* amorphous Zr47Mo23Mg20Ag10 oxide: ML-r2SCAN+rVV10 (remark: a learned potential made the glass) average bond distance 2.103 Å
* glassy titanium gallium oxide (Ti$_{0.53}$Ga$_{0.47}$O$_{1.765}$): ML-r2SCAN+rVV10 (remark: a learned potential made the glass) average bond distance 1.924 Å
* glassy zirconium tungsten niobium oxide (Zr$_{0.5}$W$_{0.28}$Nb$_{0.22}$O$_{2.39}$): ML-r2SCAN+rVV10 (remark: a learned potential made the glass) average bond distance 2.022 Å
* glassy Al$_{17.7}$Zr$_{11.6}$La$_{7.7}$Y$_{1.5}$O$_{57.2}$N$_{4.3}$: ML-r2SCAN+rVV10 (remark: a learned potential made the glass) average bond distance 2.120 Å